{"formula": "Be2Zn2CdTe2Se3", "sg": "Pc", "xc": "ML-r2SCAN+rVV10 and r2SCAN", "centre of the most intense infrared absorption band [cm⁻¹]": 457}